# Learned estimates of DFT results for real and hypothetical materials (not calculations)

Within ML-r²SCAN+U, NaCoPO4 [Pnma] is found to have an effective mass of electrons of 24.5 m_e.

Within ML-r²SCAN+U, double perovskite La₂NiMnO₆ [P2₁/c] is found to have an effective mass of electrons of 1.29 m_e.

Hf2N2Po [Immm] was studied in ML-r2SCAN, where its effective mass of electrons equals 0.48 m_e.

hilgardite-type Eu₂B₅O₉Br was studied in ML-r2SCAN, where its effective mass of electrons equals 0.64 m_e.

RbScS₂ [R3̄m] was studied in ML-r²SCAN+rVV10, where its effective mass of electrons equals 0.67 m_e.

Within ML-r²SCAN+rVV10, K₄RbTaTl₄Sb₂I₂₀ [P2/m] is found to have an effective mass of electrons of 2.06 m_e.

Within ML-r2SCAN, Ba₃CdTa₂O₉ [P3̄m1] is found to have an effective mass of electrons of 1.19 m_e.

Within ML-r2SCAN, Ca₄CuSi₄Sb₂O₁₈ [P1] is found to have an effective mass of electrons of 15.0 m_e.

Within ML-r²SCAN+rVV10, Hg₃Se₂Cl₂ [I2₁3] is found to have an effective mass of electrons of 0.35 m_e.

RbAcSnS4 [P21/m] was studied in ML-r²SCAN+rVV10, where its effective mass of electrons equals 0.72 m_e.

GeSeO4 [P-1] was studied in ML-r²SCAN+rVV10, where its effective mass of electrons equals 0.88 m_e.

ZrTiPt2Se8 [P21/m] (carriers: electrons) was studied in ML-HSE06 with spin-orbit coupling where it matters, over all directions, where its effective mass of electrons equals 0.65 m_e.

Within ML-r²SCAN+U, BaSrMn₂O₅ [Pbam] is found to have an effective mass of electrons of 1.75 m_e.

Ni₂CoO₃ [P6₃/mmc] was studied in ML-r²SCAN+U, where its effective mass of electrons equals 2.60 m_e.

Within ML-r²SCAN+rVV10, Rb₃TaPo₃Se [R3m] is found to have an effective mass of electrons of 1.05 m_e.

Within ML-r²SCAN+rVV10, C16H12Zn2S3 [P-1] is found to have an effective mass of electrons of 4.1 m_e.

Within ML-r²SCAN+rVV10, C₁₆H₂₀N₁₀O₄S₂Mg [P1̄] is found to have an effective mass of electrons of 7.5 m_e.

Within ML-r²SCAN+rVV10, KRb₅Yb₃I₆Br₆ [C2/m] is found to have an effective mass of electrons of 0.44 m_e.

AsTeO₄Br [P4/n] was studied in ML-r²SCAN+rVV10, where its effective mass of electrons equals 0.90 m_e.

TlHTiO₂ [Pnna] was studied in ML-r2SCAN, where its effective mass of electrons equals 1.07 m_e.

MgBe3O4 [I-42m] was studied in ML-r2SCAN, where its effective mass of electrons equals 0.50 m_e.

BaLaNbO₅ [P4/nmm] was studied in ML-r2SCAN, where its effective mass of electrons equals 0.98 m_e.

Within ML-r2SCAN, AuGaO2 [R-3m] is found to have an effective mass of electrons of 0.40 m_e.

Ag₂Ga₂TeS₃ [C2] was studied in ML-r²SCAN+rVV10, where its effective mass of electrons equals 0.163 m_e.